These calculated values have been blurred a little, so none is exact.

Within the approximate r2SCAN+rVV10 with HSE06 band edges approximation, the electron barrier for the Sc2O3(110) (bixbyite type)–Cu(111) interface takes the value about 2.50 eV.
The approximate r2SCAN+rVV10 with HSE06 band edges electron barrier from the lower sheet into the upper for GaS on Mo0.25W0.75Se2 is about 0.29 eV.
The approximate r2SCAN (VASP, relaxed) shift of the electron barrier for the S-doped a-Ti0.50(Si,Ge)0.50/Si0.5Ge0.5 interface (sample 24, dopant on Si site 2 of the film, next to 4 Ti, 1 Ge and 3 Si) is 0.0 eV.
At the approximate DFT (r2SCAN) level, the segregation energy at the deepest site for the Pd impurity in Al at T = 650 K is -0.4 eV.
With approximate r2SCAN+rVV10 with HSE06 band edges, the hole barrier for the Re(0001)/1L-PtTe2 junction (remark: this method failed a lab check: a barrier's change between two contacts, against spectra) is -0.56 eV.
The value we adopt for the approximate r2SCAN+rVV10 with HSE06 band edges electron barrier from the lower sheet into the upper of GaS on In2Se3-oct is about 2.1 eV.
Modelling the boron dopant replacing germanium at site 3 of atomic plane 3 (coordinated by 2 Ge and 2 Si) at the interface between Si0.5Ge0.5 and amorphous Ti0.50(Si,Ge)0.50, sample 3 with approximate r2SCAN (VASP, unrelaxed, k points: 4), one finds that the segregation energy from the bulk is about -0.1 eV.
Result for La on Zr's site next to Si on Hf's site in HfZrO4 (Pc, an ordered alloy) (remark: the host may rearrange around La_Zr–Si_Hf(+1)), approximate PBE0 level, transition level above valence band (+1/0): about 1.22 eV.
Within the approximate DFT (r2SCAN) approximation, the segregation energy at the deepest site for silicon in hexagonal close-packed cobalt at 850 K takes the value -0.2 eV.
With exchange and correlation described by approximate DFT (r2SCAN), the unrelaxed work of separation for a crystalline MoPd gate electrode on HfSiO4 (remark: a learned potential made the glass) is about 1.1 J/m².
In the approximate HSE06 + spin-orbit coupling description of the junction between InP and In0.75Ga0.25As0.9375P0.0625, coherently strained to (001)-oriented InP, the electron barrier from the first layer into the second is about -0.19 eV.
For the binding energy (positive if they attract) (v_Sn(0) + H_i(+1) → v_Sn–H_i(+1)) for a vacancy of Sn next to interstitial H in rutile SnO2 (P42/mnm) (remark: v_Sn–H_i(+1) can rearrange into a lower defect; the host may rearrange around v_Sn–H_i(+1); v_Sn–H_i can rearrange into a lower defect; v_Sn(0) can rearrange into a lower defect; the host may rearrange around v_Sn(0); v_Sn can rearrange into a lower defect), the approximate PBE0 value is about 1.5 eV.
At the approximate r2SCAN+rVV10 level, the work of separation for Pnma Co2Si(001) on Pmn21 Te2SO7(110) (remark: this method failed a lab check: work of separation) is about 1.4 J/m².
In approximate hybrid DFT (HSE06), the binding energy (positive if they attract) (between neutral defects) associated with Se on P's site next to Sn on In's site in zinc-blende InP (F-43m) is -0.15 eV.
